Machine-learning estimates, not calculations

CuAl₂(101) deposited on tetragonal MoO₂(100) / ML-r2SCAN+rVV10 / separation work: 1.8 J/m²
CoPt(100) deposited on CdTe(110) / ML-r2SCAN+rVV10 (remark: this method failed a lab check: work of separation) / separation work: 1.7 J/m²